Approximate values from a learned model for possibly hypothetical materials (not calculations).

Formula  Space group  Method  Sunlight absorbed by an opaque piece [%]
monoclinic Hf2Al6Ge  C2/m, #12  ML-r2SCAN  34
La3Rh4Al2  C2/m  ML-r2SCAN  43
Ni5MgAl3  P63/mcm  ML-r2SCAN  38
SrAuGa3  I4mm  ML-r2SCAN  35
tetragonal Sr2Fe3CuAl4  P-4m2, #115  ML-r2SCAN  39
hexagonal Sc3Mg3Pd2Ag  P-62m, #189  ML-r2SCAN  34
Mo3IrN  Pm-3m  ML-r2SCAN  33
rhombohedral BaLaPt2  R-3m, #166  ML-r2SCAN  56
tetragonal TaCr4Ga  P42mc, #105  ML-r2SCAN  40
Au3Pt  P63/mmc  ML-r2SCAN  32
orthorhombic BaSr3Ca2  Pbcn, #60  ML-r2SCAN  31
AgBi3O6  Cmc21  ML-r2SCAN  76